Surrogate-model predictions

HfO2 (Pca21), Fe_{Hf}–N_{i} complex; ML-HSE (remark: shallow levels aren't counted); ε(-2/-3) − Ev 3.6 eV
diamond cubic Si, complex formed by chlorine in an interstitial position and vanadium in an interstitial position; estimated HSE; binding energy Eb for Cl_{i}• + vanadium_{i}× -> (Cl_{i}-vanadium_{i})• (positive = bound) 1.07 eV
alpha-Al2O3 (R-3c), Ag on Al's site next to Nb on Al's site; ML-HSE (remark: shallow levels aren't counted); ε(+1/0) − Ev 1.33 eV
4H-SiC, complex formed by vanadium replacing silicon and nickel in an interstitial position; ML-predicted HSE; binding energy Eb for vanadium_{Si}• + Ni_{i}• -> (vanadium_{Si}-Ni_{i})•• (positive = bound) 0.15 eV